At the ML-r²SCAN and r²SCAN+rVV10 level, LuGaHfO5 (P2/m) shows a high-frequency relative permittivity of 3.83. According to ML-r²SCAN+rVV10 with HSE06 band edges, N on Te's site in Cs2Te3 (Cmc21) (remark: further charges may be stable) has a (+1/0) thermodynamic transition level above the valence band edge of 0.31 eV. According to ML-r²SCAN with HSE06 band edges, Li(Cd) in Hg2CdZnS4 (I-42m) (at the chemical potential limit most favorable to the defect) (remark: further charges may be stable) has a ΔH_f (E_F = E_VBM + E_g/2) of 0.30 eV. At the ML-r²SCAN level, amorphous Nb51N49 oxide (remark: a learned potential made the glass) shows a static relative permittivity ε_r of 18.2. At the ML-r²SCAN level, Na2TiSiAg2S5 (Cc) shows an electronic part of the relative permittivity at the r²SCAN level of 5.70. At the ML-r²SCAN+rVV10 with HSE06 band edges level, germanium telluride (110) [Fm-3m]/germanium monosulfide (100) [Pnma] shows a hole barrier from GeTe into GeS of 0.59 eV. At the ML-r²SCAN level, O-terminated diamond(100) contacted by titanium disilicide shows an areal energy density of the interface of -3.87 J/m^2. At the ML-r²SCAN+rVV10 with HSE06 band edges level, ruthenium diantimonide (010) [Pnnm]/tricalcium tungstate (001) [P21/c] shows a hole barrier from RuSb2 into Ca3WO6 of 3.15 eV. At the ML-GGA-PBEsol level, CoRu3Al4 (I4/mmm) shows a modulus of rigidity (G) of 117 GPa. At the ML-r²SCAN+rVV10 with HSE06 band edges level, Hf(0001) on AlF3(10−10) (rhombohedral trifluoride structure) shows an n-type SBH of 3.18 eV. At the ML-r²SCAN+rVV10 level, CdZnHfS4 (Imma) shows a modulus of rigidity (G) of 27.6 GPa. At the ML-r²SCAN with HSE06 band edges level, Ni(Sc) in Y3ScO6 (Ia-3) (remark: further charges may be stable) shows a (+1/0) thermodynamic transition level above the valence band edge of 1.41 eV.